Approximate values from a learned model for known or invented materials:

[ML-HSE06+SOC] Si0.875Ge0.0625Sn0.0625/Si0.5Ge0.375Sn0.125, coherently strained to (001)-oriented Ge0.9Sn0.1 (remark: this method failed a lab check): conduction band step from Si0.875Ge0.0625Sn0.0625 to Si0.5Ge0.375Sn0.125 = 0.39 eV